{"compound": "copper zinc zirconium sulfide Cu2ZnZrS4", "space_group": "I-42m", "system": "temperature: 300 K", "method": "ML-r2SCAN", "isochoric volumetric heat capacity [MJ/(m³ K)]": 1.9}
{"compound": "calcium tin selenide Ca2SnSe4", "space_group": "Cmmm", "system": "temperature: 300 K", "method": "ML-r²SCAN+rVV10", "isochoric volumetric heat capacity [MJ/(m³ K)]": 1.4}
{"compound": "BaTeF", "space_group": "C2/m", "system": "at 300 K", "method": "ML-r2SCAN", "isochoric volumetric heat capacity [MJ/(m³ K)]": 1.4}
{"compound": "Ag2CdGeSe2S2", "space_group": "C2", "system": "at 300 K", "method": "ML-r2SCAN", "isochoric volumetric heat capacity [MJ/(m³ K)]": 1.6}
{"compound": "Ba2SnSF6", "space_group": "Cc", "system": "at 300 K", "method": "ML-r2SCAN", "isochoric volumetric heat capacity [MJ/(m³ K)]": 2.0}
{"compound": "yttrium indium sulfide YInS2", "space_group": "R-3m", "system": "temperature: 300 K", "method": "ML-r²SCAN+rVV10", "isochoric volumetric heat capacity [MJ/(m³ K)]": 1.5}
{"compound": "Ni2SiO4", "space_group": "C2/m", "system": "temperature: 300 K", "method": "ML-r2SCAN", "isochoric volumetric heat capacity [MJ/(m³ K)]": 3.0}
{"compound": "Ba3SrMg4Ni4F24", "space_group": "P-1", "system": "at 300 K", "method": "ML-r²SCAN+U", "isochoric volumetric heat capacity [MJ/(m³ K)]": 2.8}